{"formula": "BaInCoBiBO7", "sg": "P-1", "xc": "ML-hybrid DFT (HSE06)", "optical dielectric constant": 4.17}
{"formula": "Al4Ga3SbTe12", "sg": "Fmmm", "xc": "ML-DFT (r2SCAN)", "r2SCAN-calculated ε_inf": 9.2}
{"formula": "Gd2Sc4Sn2Te3S8", "sg": "P21/m", "xc": "ML-DFT (r2SCAN)", "optical dielectric constant": 9.4}
{"formula": "Ba3Hf4CdSe12S2", "sg": "Fdd2", "xc": "ML-DFT (r2SCAN)", "optical dielectric constant": 7.48}
{"formula": "RbFe3(SeO4)2(OH)6", "sg": "C2", "xc": "ML-hybrid DFT (HSE06)", "optical dielectric constant": 3.25}
{"formula": "Ag9Pb6S7Br3Cl4", "sg": "P-1", "xc": "ML-hybrid DFT (HSE06)", "optical dielectric constant": 6.63}
{"formula": "Ca3MgNi4Ge8O24", "sg": "Cc", "xc": "ML-HSE06, on the structure from r2SCAN+U", "optical dielectric constant": 3.38}
{"formula": "BaSn2TeAs2S6", "sg": "P1", "xc": "ML-DFT (r2SCAN)", "r2SCAN-calculated ε_inf": 7.88}
{"formula": "Cs2Mg2(SO4)3", "sg": "P213", "xc": "ML-hybrid DFT (HSE06)", "optical dielectric constant": 2.40}
{"formula": "BiGa3O6", "sg": "C2/m", "xc": "ML-PBE0", "optical dielectric constant": 4.03}
{"formula": "NaSnB6", "sg": "Cmce", "xc": "ML-DFT (r2SCAN)", "r2SCAN-calculated ε_inf": 8.3}
{"formula": "Ca3USc2As6", "sg": "C2/m", "xc": "ML-DFT (r2SCAN)", "r2SCAN-calculated ε_inf": 12.8}